ML estimates (not first-principles results):

[ML-r2SCAN with HSE06 band edges] Li5MgZnAs3 (space group P3m1), As on Mg's site, in the growth that favours it most (remark: further charges may be stable): formation energy with Fermi level in mid gap = 1.8 eV
[ML-r2SCAN+rVV10 with HSE06 band edges] AlSiSe3 (space group P-31m), Bi on Se's site, in the growth that favours it most (remark: further charges may be stable): formation energy with Fermi level in mid gap = 1.9 eV
[an ML model of the study of a defect (r2SCAN, against HSE06's band edges)] CdSe (space group P6_3mc), silver in an interstitial position (Ag_i) (remark: further charges may be stable): defect's formation energy in mid-gap, under the growth that favours it = 0.5 eV
[ML-r2SCAN with HSE06 band edges] double perovskite Ba2ScSbO6, antimony on the scandium site (Sb_Sc), under the most favorable growth conditions for the defect (remark: further charges may be stable): formation energy with Fermi level in mid gap = 0.4 eV